Estimates, from a fitted model

Columns: ML-estimated bulk modulus [gigapascals]; ML-estimated formation enthalpy per atom [eV/atom]; ML-estimated melting point [kelvins]
Ba2MgSi2Se7: 35 -1.41 1283
Sr0.95Ca0.05O0.96: 90 -3.08 2546
MnHBi2 (Pnma, #62): 36 0.02 665
Yb9Rh4Pt9: 150 -0.96 1760
SrAl2CdTeSe4: 37 -1.21 1292
Co2InO: 140 -0.60 1410
Nb0.03V0.97C2: 230 -0.19 2460
Sr2CrIrGa6: 78 -0.47 1277
La3Ru: 39 -0.26 1029
Er2Sn4CN6: 80 -0.53 1326
GeNiCu2: 150 -0.13 1070
Sr2GaPt2 (P4/mbm, #127): 76 -0.86 1417
KEuSi2O6: 67 -3.15 1547
Cd2Sn: 46 -0.01 522
Al0.24Ga0.76PO4: 40 -2.60 1199
PtAs: 150 -0.43 1155
Na3TeClO4 (P4/nmm): 38 -1.79 1122
LiReS4: 27 -0.63 926
LaNi: 53 -0.27 1138
CBr2F8: 9 -1.10 226
SbSe2: 30 -0.21 831
NdMoDyTi: 66 -0.04 1299
In0.5121Al0.027Nb3Te4: 73 -0.53 1624
Y2Se3: 55 -2.14 1883